ML-r2SCAN predicts that AgLiGe2F6 (space group C2/c) has an E_form of -2.22 eV/atom.